Neural-network predictions for known or invented materials

Sb(TeO$_4$)F [Cmc2$_1$, orthorhombic] | ML-DFT (r2SCAN) | predicted band gap 3.28 eV
tetragonal YSi$_2$(001)/RuS$_2$(100) | ML-r2SCAN+rVV10 (remark: this method failed a lab check) | work of separation 1.90 J/m²